Q: What does ML-r2SCAN+rVV10 give for monoclinic NaMnP2Se6S (C2, No. 5)?
A: The formation enthalpy is -0.46 eV per atom.

Q: What does ML-r2SCAN+rVV10 give for triclinic Be3WN4 (P-1, No. 2)?
A: The effective mass of holes is 1.20 m_0.

Q: What does ML-r2SCAN+U and HSE06 give for Ba5Co5O14 (C2)?
A: The ε∞ is 5.16.

Q: What does ML-r2SCAN+rVV10 with HSE06 band edges give for the bixbyite-type indium oxide (110)–beryllium(0001) interface?
A: The Schottky barrier Φn is -0.44 eV.